Estimated by a model fitted to DFT

corundum (Al2O3), Cl–Cr complex (Cl_i–Cr_i) by ML-hybrid DFT (HSE06) → binding energy (positive if they attract) (Cl_i(-1) + Cr_i(+1) → Cl_i–Cr_i(0)) 1.33 eV
monoclinic HfO2, Te–Zr complex (Te_O–Zr_Hf) by ML-predicted hybrid DFT (HSE06) → binding energy (positive if they attract) (Fermi level at mid-gap) 0.16 eV
α-quartz SiO2 (P3221), Fe on Si's site next to interstitial Na by surrogate hybrid DFT (HSE06) → binding energy (positive if they attract) (Fe_Si(0) + Na_i(+1) → Fe_Si–Na_i(+1)) 0.19 eV
beta-Si3N4, Te–N complex (Te_N–N_i) by ML-hybrid DFT (HSE06) → binding energy (positive if they attract) (Te_N(+1) + N_i(-2) → Te_N–N_i(-1)) 2.42 eV